# A fitted model's guesses (not calculations)

rhombohedral P (space group R-3m), isolated Al solute atom
functional: ML-r2SCAN+rVV10
heat of solution with respect to the pure elemental solute: 0.09 eV

CuNb gate electrode on ZrO2
functional: ML-r²SCAN
remark: a learned potential made the glass
rigid work of separation: 2.00 J m⁻²

Th3N4(0001) [R-3m] covered by Pt3Si(10-1) [C2/m]
functional: ML-r2SCAN+rVV10 with HSE06 band edges
remark: this method failed a lab check
n-type barrier height: 1.40 eV

Cd0.8125Mg0.1875S0.9375Te0.0625/In0.3125Al0.125Ga0.5625As0.9375P0.0625 heterojunction, (001) orientation, at the in-plane lattice constant of InP
functional: ML-HSE06 + spin-orbit coupling
remark: this method failed a lab check
conduction-band edge of the second layer above that of the first layer: 0.00 eV

tetragonal Ti7CSe2N3 (space group I4/mmm)
functional: ML-r²SCAN
shear elastic modulus: 106 GPa

Au3PSe2S2 (space group C2)
functional: ML-r²SCAN
electronic contribution to the dielectric constant from r2SCAN: 9.3

LiI(110) [Fm-3m]/Bi2O2Te(103) [I4/mmm] interface
functional: ML-r2SCAN+rVV10
remark: this method failed a lab check
work of separation (WoS): 0.54 J m⁻²

β-Al0.5In0.5GaO3/β-(Al0.75Ga0.25)2O3 heterojunction, (001) orientation, at the in-plane lattice constant of β-Ga2O3
functional: an ML model of a dielectric-dependent hybrid + spin-orbit coupling
remark: this method failed a lab check
conduction-band edge of the second layer above that of the first layer: 1.28 eV

tetragonal Y5Ni2Sb (space group I4/mcm), V_Ni^× defect, Ni-rich conditions
functional: ML-r²SCAN
formation energy E_f: 1.23 eV

crystalline Zn3Ir gate electrode on HfO2
functional: ML-r²SCAN
remark: a learned potential made the glass; this method failed a lab check
eWF: 4.12 eV

BaZnOS (space group P63mc)
functional: ML-r²SCAN
remark: without LO-TO splitting
top zone-centre optical mode: 584 cm^-1

CsAlSiO4 (space group Pna21)
functional: ML-r²SCAN
predicted band gap: 5.35 eV

hexagonal Ca5CuPb3 (space group P63/mcm), (Cu_Pb + Pb_Cu) defect complex, charge: 0
functional: ML-r²SCAN
ΔE for site exchange of a nearby atom pair: 0.72 eV

AlAsSb (Sb content 12.5%)/ZnSTe (Te content 37.5%) heterojunction, (001) orientation, at the in-plane lattice constant of GaAs
functional: ML-HSE06 + spin-orbit coupling
remark: this method failed a lab check
valence-band edge of the first layer above that of the second layer: 0.32 eV

non-crystalline Te-As-Se (40 at.% As and 9 at.% Se, balance Te)
functional: ML-r2SCAN+D3
remark: a learned potential made the glass
predicted bandgap energy with band tails omitted: 1.06 eV

La(001) deposited on CaCO3(10−14) (calcite type)
functional: ML-r2SCAN+rVV10
remark: this method failed a lab check
interfacial cleavage energy: 0.88 J m⁻²

non-crystalline Sb-Si-Ga (25 at.% Si and 12 at.% Ga, balance Sb)
functional: ML-r2SCAN+D3
remark: a learned potential made the glass
energy of formation per atom: -0.07 eV per atom

Y8In3P3N6Cl4 (space group P-1), (100) surface
functional: ML-RPBE
energy of hydrogen adsorption with the revised Perdew–Burke–Ernzerhof (RPBE) functional: 0.08 eV

C6H6 (space group Pbca)
functional: ML-r²SCAN
electronic contribution to the dielectric constant from r2SCAN: 2.68

rhombohedral CdCl2 (space group R-3m), (0001)-oriented surface
functional: ML-r2SCAN+U+rVV10
ionization potential: 8.27 eV

InGaAs (In content 31.25%)/GaAsSb (Sb content 43.75%) heterojunction, (110) orientation, at the in-plane lattice constant of GaP
functional: ML-HSE06 + spin-orbit coupling
remark: this method failed a lab check
conduction-band edge of the second layer above that of the first layer: 0.14 eV

Au2Pb on AlGaAs2(110)
functional: ML-r2SCAN with HSE06 band edges
remark: this method failed a lab check
n-type barrier height: 1.12 eV

hexagonal Ce5Sb3 (space group P63/mcm)
functional: ML-r2SCAN+rVV10
compression modulus: 53 GPa

(Sr,W)Ox-inserted amorphous SiO2/HfO2 (inserted cations: 50% Sr, 50% W)
functional: ML-r²SCAN
remark: a learned potential made the glass; this method failed a lab check; the HfO2 is largely crystalline
threshold voltage shift ΔVth: -0.662 V